Formula, Theory, Remark, Electron barrier [eV]
"Ti5Si3 (10-10) deposited on ferroelectric orthorhombic HfO2 (100), fit 2", ML-r2SCAN+rVV10 with HSE06 band edges, this method failed a lab check, 1.3